Compound & Space group & Theory & Debye temperature [K] \\
\hline
HfBi5 & P21/m, monoclinic & ML-r2SCAN & 115 \\